{"compound": "amorphous Cu79B21 oxynitride with 28% N", "method": "ML-r2SCAN+rVV10", "remark": "a learned potential made the glass", "density ρ [g/cm3]": 4.72}
{"compound": "trigonal BeCrSO", "space_group": "P32, No. 145", "method": "ML-r2SCAN+U", "shear modulus [GPa]": 56}
{"compound": "triclinic CaZn2Cu3Pt2O12", "space_group": "P-1, No. 2", "method": "ML-DFT-r2SCAN", "shear modulus [GPa]": 56}
{"compound": "(ZnO)0.539(SiO2)0.337(Bi2O3)0.124 glass", "method": "ML-r2SCAN+rVV10", "remark": "a learned potential made the glass", "elastic modulus (E) [GPa]": 69}
{"compound": "monoclinic Sr9Ca3Pa4Nb2P18", "space_group": "P21/m, No. 11", "system": "Vac_P center", "method": "ML-DD-RSH-CAM", "remark": "further charges may be stable", "ε(0/-1) − Ev [eV]": 1.26}
{"compound": "monoclinic VTaO4", "space_group": "C2/m, No. 12", "method": "ML-DFT-r2SCAN", "ΔEf [eV/atom]": -2.95}
{"compound": "P63/mcm Y5Si3(10-10) on F-43m ZnTe(110)", "method": "ML-r2SCAN+rVV10 with HSE06 band edges", "remark": "this method failed a lab check", "Schottky barrier Φn [eV]": 0.89}
{"compound": "InxAl1−xN (x = 0.375)/AlxGa1−xN (x = 0.6875) heterostructure grown on GaN(0001)", "method": "ML-HSE06 + SOC", "remark": "this method failed a lab check", "VBM of the first layer relative to the second layer [eV]": 0.47}
{"compound": "triclinic PdTeBrCl", "space_group": "P-1, No. 2", "system": "temperature: 300", "method": "ML-DFT-r2SCAN", "κL (avg., isotopically pure, 300 K, r2SCAN-BTE) [W/m-K]": 1.82}
{"compound": "Cd2SnSiAs4", "space_group": "I-4", "system": "Al on Sn's site, in the growth that favours it most", "method": "ML-r2SCAN+rVV10 with HSE06 band edges", "remark": "further charges may be stable", "formation energy (EF = Eg/2) [eV]": 0.21}
{"compound": "monoclinic BiInO3", "space_group": "C2/c, No. 15", "system": "O vacancy migration, ion charge: -2, path: the easiest", "method": "ML-HSE06 on a learned potential's paths", "migration barrier [eV]": 0.51}
{"compound": "rhombohedral MoHg7As6Sb7", "space_group": "R3, No. 146", "method": "ML-DFT-HSE06", "estimated band gap [eV]": 0.00}
{"compound": "Zr0.35Hf0.34Lu0.31O0.441N0.936 glass", "method": "ML-r2SCAN+rVV10", "remark": "a learned potential made the glass", "formation energy [eV/atom]": -2.35}
{"compound": "cubic Ti4Ta3Ni", "space_group": "Im-3m, No. 229", "method": "ML-DFT-r2SCAN", "electrical resistivity at 300 K [uOhm cm]": 51}
{"compound": "Sr3Ir on amorphous SiO2", "method": "ML-DFT-r2SCAN", "remark": "a learned potential made the glass", "unrelaxed work of separation [J/m²]": 2.38}
{"compound": "monoclinic RuSiSe", "space_group": "P21/c, No. 14", "method": "ML-r2SCAN+rVV10", "shear modulus [GPa]": 107}
{"compound": "In2Ge2O6F", "space_group": "Fd-3m", "method": "ML-DFT-r2SCAN", "estimated band gap [eV]": 0.00}
{"compound": "cubic Sb4Al2O", "space_group": "Fd-3m, No. 227", "system": "Vac_Al (q = 0) center, Al-rich growth conditions", "method": "ML-DFT-r2SCAN", "formation energy E_f [eV]": 2.05}
{"compound": "tetragonal TaV3O10", "space_group": "P4/n, No. 85", "method": "ML-r2SCAN+U", "shear modulus [GPa]": 41.9}
{"compound": "amorphous Bi46Zr24Ge16Nb14 oxide", "method": "ML-r2SCAN+rVV10", "remark": "a learned potential made the glass", "density ρ [g/cm3]": 6.67}
{"compound": "Zr3W/amorphous HfO2 gate stack, with 4.5 O/nm² at the interface", "method": "ML-DFT-r2SCAN", "remark": "a learned potential made the glass", "unrelaxed work of separation [J/m²]": 3.50}
{"compound": "orthorhombic RuWO4", "space_group": "Pnc2, No. 30", "method": "ML-DFT-r2SCAN", "shear modulus [GPa]": 101}
{"compound": "RePd2", "space_group": "P63/mmc", "system": "(10-11) surface", "method": "ML-DFT-r2SCAN", "E_vac − EF [eV]": 4.94}
{"compound": "GdVO4(100) grown on InGaSb2(100) [zincblende (110)], fit 2", "method": "ML-r2SCAN+rVV10 with HSE06 band edges", "remark": "4f levels left out", "VBM of the film relative to the substrate [eV]": -4.12}
{"compound": "Pd7AuGa2", "space_group": "I4/mmm", "method": "ML-DFT-r2SCAN", "ΔEf [eV/atom]": -0.38}
{"compound": "triclinic C25H32N2O7(012)", "space_group": "P1, No. 1", "method": "ML-r2SCAN+rVV10", "IP [eV]": 5.43}
{"compound": "AlN(0001) contacted by V", "method": "ML-DFT-r2SCAN", "interfacial energy γ [J/m²]": 2.10}
{"compound": "LaGaO3", "space_group": "Pnma", "system": "La on Ga's site", "method": "ML-DFT-HSE06", "remark": "further charges may be stable", "ε(+1/0) − Ev [eV]": 0.69}
{"compound": "Y3ScIr8", "space_group": "R3m", "method": "ML-DFT-r2SCAN", "plasma energy [eV]": 2.70}
{"compound": "Nb3VSn2C2", "space_group": "P3m1", "method": "ML-DFT-r2SCAN", "electrical resistivity at 300 K [uOhm cm]": 23.2}
{"compound": "AsPO4", "space_group": "Cmcm", "system": "(041) surface", "method": "ML-r2SCAN+U+rVV10", "IP [eV]": 7.87}
{"compound": "Si23As5Te23Se49 glass", "method": "ML-DFT-HSE06", "remark": "a learned potential made the glass", "estimated Eg (without band tails) [eV]": 2.22}